{"compound": "Al2PtBa8N", "space_group": "Cmmm, no. 65", "method": "ML-DFT-r2SCAN", "bare plasma frequency ωpl [eV]": 1.60}